formula	space group	theory	result
LiV4OF11	P1	ML-r2SCAN+U shifted to the HSE06 gap	onset of direct absorption at 1 per μm 2.60 eV
intermetallic Ta₂Ag	Fmmm	ML-r²SCAN	interband ε2 (1.25 eV) 31.7
radium magnesium phosphide RaMg₂P₂	P3̄m1	ML-r2SCAN+rVV10 and r2SCAN	strongest infrared line 292 cm-1
niobium molybdenum scandium carbide Nb₃MoSc₂C₂	P3m1	ML-r²SCAN	density 6.42 g/cm³
Ag₃LaP₂S₈	C2/c	ML-r²SCAN	distance to the next conduction band 0.04 eV
lanthanum vanadium oxide La₉VO₂₀	P1̄	ML-r2SCAN+U shifted to the HSE06 gap	refractive index at long wavelengths 2.01
Ba3AcScSe6	R-3c	ML-r2SCAN and r2SCAN+rVV10	birefringence 0.151
intermetallic ScZn₂Sn₃	Cmmm	ML-r²SCAN	elastic constant (C66) 25.1 GPa
intermetallic Zr₈Zn₃Ru₄Au	Immm	ML-r²SCAN	resistivity times mean free path 20.4 ×10⁻¹⁶ Ω m²
MgBi4Se5	I4/m	ML-r2SCAN+rVV10	reflectance (633 nm) 48.3 %
Fm-3m Li2Se(111) on P63/mmc InSe(0001)	-	ML-r2SCAN+rVV10	interface dipole -0.15 eV
Ca3Pt2	C2/m	ML-r²SCAN	Poisson ratio 0.307
Na₃Ca₂SeBiSb₂	Amm2	ML-r2SCAN+rVV10 shifted to the HSE06 gap	efficiency of an ideal solar cell 0.5 μm thick by direct absorption 17.5 %
C₆H₁₆Br₄Na₂N₂	P2₁/c	ML-r2SCAN+rVV10	Poisson ratio 0.317
intermetallic FeCoAu	Cmcm	ML-r²SCAN	magnetisation 1.388 T
Si2TeS3	Pm	ML-r2SCAN+rVV10	elastic constant (C13) 6 GPa